Output of a DFT surrogate for materials that may not exist (not simulated directly)

[ML-r2SCAN with HSE06 band edges] β-Ga2O3(-201)/AuAl2 interface (remark: this method failed a lab check): n-type SBH = -0.25 eV
[ML-r2SCAN+U] NiSe3O9 (Cc, no. 9): conduction-band effective mass = 5.3 m_e
[ML-r2SCAN+rVV10] Sb3O4 (P21/c), (100) surface, from the bulk band edges: IP = 5.03 eV
[ML-r2SCAN+rVV10] amorphous Si63Hf37 oxide (remark: a learned potential made the glass): elastic modulus (E) = 78 GPa
[ML-r2SCAN] MnPd5Sb6 (Cmmm, no. 65): plasma frequency = 4.52 eV
[ML-r2SCAN] TiSb2 (titanium diantimonide) (Pnnm, no. 58), (100) surface plane: surface energy per unit area = 0.83 J m⁻²
[ML-r2SCAN+rVV10 with HSE06 band edges] Ce(001) on an AlN(11−20) substrate: n-type SBH = 2.35 eV
[ML-r2SCAN+U] CuWO4 (copper(II) tungstate) (P21, no. 4): predicted energy gap = 1.73 eV
[ML-r2SCAN] LaCu2Zn2 (P4/nmm), (112) surface: workfunction = 3.55 eV
[ML-r2SCAN] HgZn2O3 (P-6m2) (remark: without LO-TO splitting): highest phonon wavenumber at q = 0 (without LO–TO splitting) = 623 1/cm
[ML-r2SCAN] Sr2Si (distrontium silicide) (Fm-3m, no. 225), at a temperature of 300 K: isotopically pure lattice thermal conductivity = 5.4 W/mK
[ML-HSE06 + spin-orbit coupling] InGaAs (In fraction 0.6875)–In0.25Al0.5Ga0.25As0.1875Sb0.8125 heterointerface grown on InAs(001) (remark: this method failed a lab check): valence band step from In0.25Al0.5Ga0.25As0.1875Sb0.8125 to In0.6875Ga0.3125As = -0.26 eV